Machine-learning estimates, not calculations

| Crystal | Space group | System | Method | Remark | Result |
|---|---|---|---|---|---|
| o-HfO2 | Pca21 | complex of a B atom occupying a Hf site and a Co interstitial | surrogate HSE06 | - | binding energy when E_F lies at the host's own trapped hole's level 1.16 eV |
| wurtzite GaN | - | first-neighbour pair formed by Ca substituting for Ga and the K interstitial | estimated HSE06 | shallow levels aren't counted | transition level above valence band (+1/0) 0.21 eV |
| 3C-SiC | F-43m | nearest-neighbour configuration of one B atom in place of a host C atom and interstitial F | ML-HSE06 | - | binding energy (attraction positive) for B_C(0) + F_i(+1) → B_C–F_i(+1) 2.08 eV |
| Si-I | - | first-neighbour pair formed by P occupying one Si site and an interstitial Li atom | ML-predicted HSE06 | - | binding energy with the Fermi level at the conduction band's bottom -0.01 eV |
| θ-Al2O3 | C2/m | Na on Al's site next to Ni on Al's site | surrogate HSE06 | - | association energy for Na_Al(-2) + Ni_Al(0) → Na_Al–Ni_Al(-2) 0.4 eV |
| wurtzite AlN | P63mc | nearest-neighbour configuration of one O atom in place of a host N atom and the Mn interstitial | estimated HSE06 | - | neutral complex dissociation energy 1.22 eV |
| C | Fd-3m | N on C's site next to O on C's site | estimated HSE06 | shallow levels aren't counted | transition level below conduction band (+1/0) 3.09 eV |
| GaAs | - | -2 state of W_Ga + V_Ga complex, zinc-blende | surrogate r2SCAN | - | kinetic barrier to long-range diffusion 2.18 eV |
| HfZrO4 | Pc | Be_Hf-Y_Hf pair, an ordered alloy | surrogate HSE06 | shallow levels aren't counted | (0/-1) level measured from the valence band maximum 1 eV |
| zinc-blende ZnS | - | lithium at a zinc site next to a niobium atom occupying a zinc site | ML-estimated HSE06 | - | complex binding energy with E_F at the conduction band's bottom -0.25 eV |
| monoclinic ZrO2 | P21/c | complex of Sb substituting for Zr and Y in place of one Zr atom | surrogate HSE06 | - | complex binding energy, Sb_Zr(+1) + Y_Zr(-1) → Sb_Zr–Y_Zr(0) 0.32 eV |
| magnesium oxide | Fm-3m, no. 225 | interstitial C atom paired with an interstitial vanadium atom | ML-HSE | shallow levels aren't counted | trap level E_t − E_v (0/−) 5.11 eV |